The following values are all machine-learning estimates of the named functional's results, rather than calculations or measurements. Some random noise has been added.

Within surrogate r2SCAN, the interfacial dopant segregation energy for a substitutional Zn atom at the boundary between Si (001) and a film of Mo$_{3}$Ge (remark: an idealized interface) comes to about -1.9 eV.
We consider interstitial Na located at the Si (111)/ScIr (relaxed from COD 1537629) boundary (remark: an idealized interface), for which the surrogate r2SCAN segregation energy (negative when the best interface site is more stable than a site inside the semiconductor) is -0.6 eV.
For the interfacial segregation energy (energy at the preferred interface site, taking the semiconductor interior as zero) of YZn (relaxed from COD 1541248) on Si (001) with Mg at a site normally held by Si at the interface (remark: an idealized interface), surrogate r2SCAN yields -2.7 eV.
The table lists the surrogate r2SCAN segregation energy (best interface site versus semiconductor bulk, negative values favour pile-up) for C at an interstitial site at the Si (001) face beneath a layer of CaGe (remark: an idealized interface) as about -1.6 eV.
Question: For a single As atom replacing Si sitting between the HfOs (relaxed from COD 1523505) film and the Si (110) surface (remark: an idealized interface), what is the energy of segregation (dopant at the optimal interface site minus dopant in the semiconductor) in surrogate r2SCAN? Answer: -0.57 eV.
In the case of one Na atom in an interstitial position in the interfacial region of Pd/SiGe (001) (remark: an idealized interface), the segregation energy per atom (most stable interface position minus a position inside the semiconductor) from surrogate r2SCAN is -1.96 eV.
For V$_{3}$Ge on Si (110) with Bi on the Si sublattice at the interface (remark: an idealized interface), we find the surrogate r2SCAN dopant segregation energy to be -1.1 eV.
Applied to Cr$_{3}$Si on Si (001) with the Se_Si substitutional defect at the interface (remark: an idealized interface), surrogate r2SCAN gives the segregation energy (best interface site versus semiconductor bulk, negative values favour pile-up) as -1.64 eV.
For the W_i defect placed at the a-B$_{0.9}$Hf$_{0.1}$O$_{1.55}$-on-Si (001) interface (remark: an idealized interface; a learned potential made the glass), we find the surrogate r2SCAN interface segregation energy (referenced to the dopant inside the semiconductor, negative if the best interface site attracts it) to be about 0.30 eV.
The best-site segregation energy for the TaRu/Si (111) interface with Ti at an interstitial site (remark: an idealized interface), according to surrogate r2SCAN, is about -2.0 eV.
This section concerns a substitutional In atom at the plane of contact between In and Si (110) (remark: an idealized interface), whose best-site segregation energy (interface minus semiconductor interior) in surrogate r2SCAN is -1.5 eV.
Estimated interface segregation energy for an interface between ZrGe$_{2}$ and Si (001) containing the Be-on-Si substitution (remark: an idealized interface) (surrogate r2SCAN): -1.43 eV.
